hexagonal ErZnSi [P63/mmc, hexagonal] by ML-DFT-r2SCAN → shear modulus 71 GPa
hexagonal AlAs2O6 [P63, hexagonal] by ML-DFT-r2SCAN → shear modulus 41.3 GPa
Hf3Ga10GeIr2Ru5 [Pmmn] by ML-DFT-r2SCAN → shear modulus 83 GPa
trigonal Nb9B19N25 [P3, trigonal] by ML-DFT-r2SCAN → shear modulus 171 GPa
monoclinic Ca6Mg2VGa [Pm, monoclinic] by ML-DFT-r2SCAN → shear modulus 13.0 GPa
orthorhombic Pd3Sn2 [Pnma, orthorhombic] by ML-DFT-r2SCAN → shear modulus 39.1 GPa
trigonal YO (yttrium(II) oxide) [P-3m1, trigonal] by ML-DFT-r2SCAN → shear modulus 42.4 GPa
orthorhombic La11Ga9Co4 [Cmmm, orthorhombic] by ML-DFT-r2SCAN → shear modulus 28.0 GPa
tetragonal Na9Pb2Cl13 [I41/a, tetragonal] by ML-DFT-r2SCAN → shear modulus 12.7 GPa
tetragonal K4Cd2Br3 [P4/mmm, tetragonal] by ML-r²SCAN+rVV10 → shear modulus 8.4 GPa
orthorhombic Sc3Y2O [Immm, orthorhombic] by ML-DFT-r2SCAN → shear modulus 38.1 GPa
GeIr4Te7 [R3] by ML-DFT-r2SCAN → shear modulus 72 GPa